* PtCo4GaAl2Ge in I4/mmm: ML-r2SCAN+rVV10 shear modulus μ 91 GPa
* amorphous Te76Al22Sr2 oxide: an ML model of a learned potential specific mass 4.4 g/cm^3
* Ba5Zn10In2Au15 in R-3m: ML-r²SCAN formation enthalpy -0.5 eV/atom
* Al4SiCN4 in R3m: ML-r²SCAN hole mass 1.5 m₀
* β-Al1.25In0.25Ga0.5O3/β-AlIn0.25Ga0.75O3 heterostructure, coherently strained to (010)-oriented β-Al0.75In0.25GaO3: an ML model of a dielectric-dependent hybrid with spin–orbit coupling (remark: this method failed a lab check) CBO (β-AlIn0.25Ga0.75O3 relative to β-Al1.25In0.25Ga0.5O3) -0.1 eV
* In0.1875Al0.625Ga0.1875As/Al0.5625Ga0.4375As on GaAs(110): ML-HSE06 with spin–orbit coupling (remark: this method failed a lab check) CBO (Al0.5625Ga0.4375As relative to In0.1875Al0.625Ga0.1875As) 0.1 eV
* amorphous Ni43Al34Y18Hf5: ML-r²SCAN (remark: a learned potential made the glass; the modulus is about 15% above a fully relaxed glass's) tensile modulus 95 GPa
* N8 O2 V9(1 0 -3) in C2/m: ML-r²SCAN workfunction 3.6 eV
* yttrium monoselenide(1 0 0) in Fm-3m: an ML model of the study of adsorption in HSE06 (starting from r2SCAN's structures) E_ads of OH (HSE06) -1.4 eV
* Ag2 Ge1 Mg1 S4 in P-42m: ML-r²SCAN bulk modulus 61 GPa
* alpha-molybdenum digermanide(0 0 1): ML-r²SCAN workfunction 4.6 eV
* MgBe2AlP3 in P63: ML-r²SCAN r2SCAN high-frequency relative permittivity 9
* Mo(111)–1L PdSe2 interface: ML-r2SCAN+rVV10 with HSE06 band edges (remark: this method failed a lab check) electron barrier height 1.3 eV
* Ge1 Hg2 S12 Ta5 in P-1: ML-r2SCAN+rVV10 formation enthalpy -1.0 eV/atom
* Ti6AlSnO in Pmn21, (011) surface: ML-r²SCAN specific surface energy 1.8 J/m²
* Bi6 Cr5 O30 Ru4 Sc5 in P21: ML-r2SCAN+U formation enthalpy -2.2 eV/atom
* Ag2 Be1 Ge1 S4 in I-4, fluorine dopant on a sulfur site, in the growth environment that most promotes this defect: ML-r2SCAN with HSE06 band edges (remark: further charges may be stable) energy of defect formation with the Fermi level at the gap centre 1.8 eV
* O8 Ti1 Zr3 in I-42m, hydrogen interstitial: ML-DD-RSH-CAM (remark: further charges may be stable) trap level E_t − E_v (0/−) 5.0 eV
* Ba3 Cd1 O9 Pu2(11-21) in P-3m1, from the bulk band edges: ML-HSE06 ionization potential 5.5 eV
* Al1 Nb1 Sc4 Y3 in R3: ML-r²SCAN formation enthalpy 0.0 eV/atom
* Ge1 Te3 Y1 in P-31m: ML-r²SCAN r2SCAN high-frequency relative permittivity 9
* orthorhombic Al2TiO5(010)/rhombohedral RbLaS2(10-14) stack: ML-r2SCAN+rVV10 with HSE06 band edges VBO (Al2TiO5 relative to RbLaS2) -2.5 eV
* Ca1 Ir2 P2 in P3221, at a temperature of 300 K: ML-r²SCAN k_L (no isotope scattering) 5 W/(m·K)
* Pt5 Rh5 Ti4 Y1 Zr1 in I4/mmm: ML-r²SCAN unscreened plasma frequency 3.5 eV